Machine-learning estimates, not calculations

wurtzite ZnO (P63mc, no. 186), (Li_Zn–N_i) defect complex by ML-HSE06 => E_b (isolated defects minus complex) for (Li_Zn–N_i)⁻ formed from Li_Zn⁻ + N_i⁰ 0.54 eV
monoclinic Ga2O3, (Li_i–Li_i) defect complex by ML-HSE06 => E_b (isolated defects minus complex) for (Li_i–Li_i)²⁺ formed from Li_i⁺ + Li_i⁺ -0.19 eV